ML estimates:

## VAlBa2O6 [Cmc2_1]
ML-DFT-HSE06 results
high-frequency dielectric constant ε_∞: 3.10

## P63/m AcBr3(10-10) on P63/mmc MoSe2(0001)
ML-r2SCAN+rVV10 with HSE06 band edges results
valence band offset (AcBr3 relative to MoSe2): -2.36 eV

## Ni2MgSi2 [I4/mmm]
ML-DFT-r2SCAN results
bulk resistivity at room temperature: 12.7 μΩ-cm

## YTe/InGaP2(001) Schottky contact
ML-r2SCAN with HSE06 band edges results
remark: this method failed a lab check
Schottky barrier Φ_n: 0.67 eV

## amorphous B46S54
ML-r2SCAN+rVV10 results
remark: a learned potential made the glass
Young's modulus: 40.0 GPa

## MoMn2O6 [C2/m], T/K = 300
ML-r2SCAN+U+rVV10 results
isotopically pure κ_ph: 10.2 W/(m·K)

## HfOs on amorphous Al2O3 with 2 O/nm² between them
ML-DFT-r2SCAN results
remark: a learned potential made the glass
unrelaxed work of adhesion: 3.44 J/m²

## In4Ta9AsP3N [P-6m2]
ML-r2SCAN+rVV10 results
E_f: -0.52 eV atom⁻¹